Estimated by a model fitted to DFT

At the ML-r2SCAN+rVV10 level, orthorhombic Sb2S3(101) with an orthorhombic SrSn(111) overlayer (remark: this method failed a lab check: work of separation) shows a work of separation of 0.84 J/m².
At the ML-r2SCAN+rVV10 level, Pm-3m ScAl3(100) on Pm-3n V3Si(100) shows a work of separation of 3.72 J/m².
According to ML-r2SCAN+rVV10, orthorhombic PbO(100) with an InSe(0001) [P6_3/mmc] overlayer has a work of separation of 0.27 J/m².
According to ML-r2SCAN+rVV10, rhombohedral KLaO2(10-14) with a C49 ZrSi2(010) overlayer (remark: this method failed a lab check: work of separation) has a work of separation of 2.08 J/m².
According to ML-r2SCAN+rVV10, the Y2SiO5(001)/K(110) interface (remark: this method failed a lab check: a work of adhesion's change between two substrates) has a work of separation of 0.65 J/m².
According to ML-r2SCAN+rVV10, α-Ga(001) with a cubic PdCu3(111) overlayer has a work of separation of 2.61 J/m².
At the ML-r2SCAN+rVV10 level, α-Mg3Sb2(0001) with a TiSi2(001) [Fddd] overlayer (remark: this method failed a lab check: work of separation) shows a work of separation of 1.6 J/m².
According to ML-r2SCAN+rVV10, Fm-3m Ar(100) on Pm-3m RbGeI3(100) has a work of separation of 0.11 J/m².